# Output of a DFT surrogate (not first-principles results)

Q: What does ML-r²SCAN+rVV10 give for the CuPd(110)–magnesium tungstate (010) (wolframite type) interface (remark: this method failed a lab check)?
A: The work of separation is 0.79 J/m².

Task: estimate the ML-r²SCAN+rVV10 result for the iridium(111)–hafnium silicate (101) (zircon type) interface (remark: this method failed a lab check).
Answer: work of separation 1.19 J/m²

Q: What does ML-r²SCAN+rVV10 give for CoAl(110) on Mo2C(110) (ζ-Fe2N structure) (remark: this method failed a lab check)?
A: The work of separation is 3.79 J/m².

Task: estimate the ML-r²SCAN+rVV10 result for the tungsten(110)–tungsten dioxide (100) (tugarinovite type) interface (remark: this method failed a lab check).
Answer: work of separation 2.79 J/m²

Task: estimate the ML-r²SCAN+rVV10 result for the palladium(001)–hafnium germanate (112) (scheelite type) interface (remark: this method failed a lab check).
Answer: work of separation 1.65 J/m²

Task: estimate the ML-r²SCAN+rVV10 result for K(110) on GaPO4(01−12) (berlinite structure) (remark: this method failed a lab check).
Answer: work of separation 1.24 J/m²

Q: What does ML-r²SCAN+rVV10 give for the magnesium(0001)–Pd-ended PdCoO₂(0001) (delafossite type) interface (remark: this method failed a lab check)?
A: The work of separation is 4.75 J/m².

Task: estimate the ML-r²SCAN+rVV10 result for the silver(001)–yttrium hexaboride (111) (calcium hexaboride type) interface (remark: this method failed a lab check).
Answer: work of separation 1.45 J/m²

Task: estimate the ML-r²SCAN+rVV10 result for the nickel(001)–Si-ended trivanadium silicide (111) (A15 type) interface (remark: this method failed a lab check).
Answer: work of separation 4.57 J/m²

Q: What does ML-r²SCAN+rVV10 give for the iron(110)–Si-ended titanium silicon carbide (0001) (312 MAX type) interface (remark: this method failed a lab check)?
A: The work of separation is 4.39 J/m².

Q: What does ML-r²SCAN+rVV10 give for the silver(111)–barium oxide (110) (rock salt type) interface (remark: this method failed a lab check)?
A: The work of separation is 0.83 J/m².

Q: What does ML-r²SCAN+rVV10 give for the copper(111)–vanadium disilicide (112̄1) (C40 type) interface (remark: this method failed a lab check)?
A: The work of separation is 3.13 J/m².

Q: What does ML-r²SCAN+rVV10 give for the sodium(110)–lead tungstate (101) (scheelite type) interface (remark: this method failed a lab check)?
A: The work of separation is 0.62 J/m².

Q: What does ML-r²SCAN+rVV10 give for the vanadium(110)–lanthanum gallate (010) (orthorhombic perovskite type) interface (remark: this method failed a lab check)?
A: The work of separation is 3.71 J/m².

Task: estimate the ML-r²SCAN+rVV10 result for the cadmium(0001)–C-ended ditungsten carbide (110) (ζ-Fe2N type) interface (remark: this method failed a lab check).
Answer: work of separation 1.52 J/m²

Q: What does ML-r²SCAN+rVV10 give for the titanium aluminide (101)–molybdenum diboride (011̄2) (rhombohedral molybdenum diboride type) interface (remark: this method failed a lab check)?
A: The work of separation is 3.95 J/m².